ML-r2SCAN+rVV10 predicts that amorphous 69.3SiO$_{2}$–30.7La$_{2}$O$_{3}$ (mol%) (remark: a learned potential made the glass) has an elastic modulus of 76 GPa.
ML-DFT-r2SCAN predicts that LiCuF$_{3}$ in Cc, No. 9 has an E$_{form}$ of -2.3 eV/atom.
ML-r2SCAN+rVV10 with HSE06 band edges predicts that the PbSe(100)/CuInS$_{2}$(101) heterointerface has a VBO (PbSe − CuInS$_{2}$) of 0.5 eV.
ML-DFT-r2SCAN gives crystalline W$_{3}$ZrC$_{4}$ on an a-ZrO$_{2}$ substrate, interfacial oxygen 4.5 nm⁻² (remark: a learned potential made the glass) an unrelaxed work of separation of 3.4 J m⁻².
ML-DFT-r2SCAN gives the (131) face of Ge$_{2}$SiAs$_{2}$ in C2/m, No. 12 (from the bulk band edges) a VBM depth below vacuum of 4.8 eV.
ML-r2SCAN with HSE06 band edges predicts that a Ti$_{4}$P$_{3}$/ZnO(000$\bar{1}$) Schottky junction (remark: this method failed a lab check) has an electron barrier height of 0.1 eV.
ML-DFT-r2SCAN gives Nb$_{2}$Ce$_{2}$N$_{3}$ in C2/m, No. 12 a plasma frequency of 2.3 eV.
ML-DFT-r2SCAN gives amorphous Zr$_{52}$Cu$_{48}$ (remark: a learned potential made the glass) a formation energy per atom of 0.0 eV/atom.